A fitted model's guesses (not calculations).

Within ML-r2SCAN+rVV10, double perovskite TaInBa$_2$O$_6$ is found to have a mean electron effective mass of 1.98 electron masses.
Within ML-r2SCAN+rVV10 with HSE06 band edges, Rh (001) deposited on β-gallia-structured Al$_2$O$_3$ (100) is found to have an electron barrier of 2.91 eV.
Bi$_4$SrS$_7$ (space group Cm) was studied in ML-GW (G₀W₀@r2SCAN), where its predicted band gap equals 1.63 eV.
Within ML-r2SCAN+rVV10 with HSE06 band edges, Al(001) on ScPO4(100) (zircon structure) is found to have an electron barrier of 1.63 eV.
Within ML-r2SCAN+rVV10, bilayer LaTe2Pd (remark: this method failed a lab check) is found to have a work of separation of 0.428 J/m².
Within ML-r2SCAN+rVV10, V$_2$O$_5$ (001)/TaO$_2$ (110) (remark: this method failed a lab check) is found to have a work of separation of 2.07 J/m².
a-Si-Zr-La-O (cation ratio Si:Zr:La = 90:7:3) was studied in ML-r2SCAN+rVV10 (remark: a learned potential made the glass), where its density equals 2.52 g/cm³.
Within ML-r2SCAN+rVV10, Rb3Ca3Tl2As3Br22 (space group P-1) is found to have a mean electron effective mass of 2.00 electron masses.